Estimated by a model fitted to DFT

Q: What does ML-DFT-r2SCAN give for aluminum diffusing interstitially in tetragonal O₂Zr (1+ charge state)?
A: The migration barrier is 1.8 eV.

Task: estimate the ML-predicted DFT-r2SCAN result for Va_O-mediated I_O diffusion in MgO (3+ charge state).
Answer: migration barrier 3.06 eV

Task: estimate the surrogate DFT-HSE06 result for Va_F-mediated As_F diffusion in fluorite-type CaF₂ (1+ charge state).
Answer: migration barrier 2.08 eV

Task: estimate the ML-predicted DFT-HSE06 result for Nb migration by the interstitial mechanism in YF3 (Pnma) (orthorhombic, charge +5).
Answer: migration barrier 2.41 eV

Task: estimate the ML-DFT-r2SCAN result for Va_C-mediated La_C diffusion in 4H-CSi (1+ charge state).
Answer: migration barrier 5.9 eV

Q: What does estimated DFT-r2SCAN give for Va_In-mediated Mo_In diffusion in bixbyite In₂O₃ (3- charge state)?
A: The migration barrier is 2.68 eV.

Task: estimate the ML-predicted DFT-r2SCAN result for diffusion of Ti-site K via Ti vacancies in hcp Ti.
Answer: migration barrier 1.27 eV

Q: What does ML-estimated DFT-r2SCAN give for lanthanum diffusing interstitially in ordered zincblende GeSi (3+ charge state)?
A: The migration barrier is 1.51 eV.

Q: What does ML-estimated DFT-r2SCAN give for hafnium diffusing interstitially in AsGa (2+ charge state)?
A: The migration barrier is 1.59 eV.

Task: estimate the ML-DFT-r2SCAN result for Va_Ta-mediated Sn_Ta diffusion in WC-type NTa.
Answer: migration barrier 3.61 eV

Q: What does ML-predicted DFT-HSE06 give for Va_Zn-mediated Nb_Zn diffusion in OZn (neutral charge state)?
A: The migration barrier is 1.71 eV.

Q: What does ML-predicted DFT-r2SCAN give for silver diffusing interstitially in orthorhombic N₂OSi₂ (2+ charge state)?
A: The migration barrier is 0.66 eV.

Q: What does estimated DFT-HSE06 give for selenium diffusing interstitially in ordered crystalline GaInO₄Zn (neutral charge state)?
A: The migration barrier is 0.74 eV.

Q: What does estimated DFT-r2SCAN give for chromium diffusing interstitially in ordered zincblende As₂GaIn (neutral charge state)?
A: The migration barrier is 0.47 eV.

Task: estimate the ML-predicted DFT-r2SCAN result for hafnium diffusing interstitially in bulk 2H-Se₂W (2+ charge state).
Answer: migration barrier 1.74 eV

Q: What does ML-DFT-HSE06 give for Va_O-mediated Te_O diffusion in bixbyite O₃Y₂ (neutral charge state)?
A: The migration barrier is 3.23 eV.

Task: estimate the surrogate DFT-r2SCAN result for germanium diffusing interstitially in cuprite Cu₂O (2+ charge state).
Answer: migration barrier 0.69 eV

Task: estimate the estimated DFT-r2SCAN result for chlorine diffusing interstitially in hexagonal La₂O₃ (3+ charge state).
Answer: migration barrier 1.56 eV

Task: estimate the estimated DFT-r2SCAN result for cobalt diffusing interstitially in polar orthorhombic HfO₂ (1- charge state).
Answer: migration barrier 1.17 eV

Q: What does ML-predicted DFT-r2SCAN give for Va_Co-mediated I_Co diffusion in hcp Co?
A: The migration barrier is 0.97 eV.

Q: What does surrogate DFT-r2SCAN give for Va_O-mediated I_O diffusion in anatase O₂Ti (1+ charge state)?
A: The migration barrier is 2.8 eV.

Task: estimate the ML-estimated DFT-r2SCAN result for hafnium diffusing interstitially in β-Ga₂O₃ (2+ charge state).
Answer: migration barrier 1.74 eV

Q: What does ML-predicted DFT-r2SCAN give for phosphorus diffusing interstitially in Ge (neutral charge state)?
A: The migration barrier is 0.36 eV.

Q: What does ML-estimated DFT-r2SCAN give for hydrogen diffusing interstitially in InP (1- charge state)?
A: The migration barrier is 1.12 eV.

Task: estimate the estimated DFT-r2SCAN result for Br migration by the interstitial mechanism in LaAlO3 (R-3c) (rhombohedral, charge -1).
Answer: migration barrier 1.28 eV

Q: What does ML-DFT-HSE06 give for ruthenium diffusing interstitially in CdTe (2+ charge state)?
A: The migration barrier is 0.96 eV.

Q: What does surrogate DFT-r2SCAN give for Va_N-mediated Co_N diffusion in NTi?
A: The migration barrier is 3.55 eV.

Task: estimate the ML-estimated DFT-HSE06 result for zirconium diffusing interstitially in Si (neutral charge state).
Answer: migration barrier 2.21 eV

Q: What does estimated DFT-r2SCAN give for palladium diffusing interstitially in diamond-cubic C (2+ charge state)?
A: The migration barrier is 3.31 eV.

Task: estimate the ML-DFT-r2SCAN result for Sc migration by the interstitial mechanism in SnO (P4/nmm) (tetragonal, charge +3).
Answer: migration barrier 0.92 eV

Task: estimate the surrogate DFT-HSE06 result for Va_O-mediated P_O diffusion in zircon-type HfO₄Si (3+ charge state).
Answer: migration barrier 2.87 eV

Task: estimate the ML-DFT-r2SCAN result for bromine diffusing interstitially in garnet Al₅O₁₂Y₃ (1+ charge state).
Answer: migration barrier 1.06 eV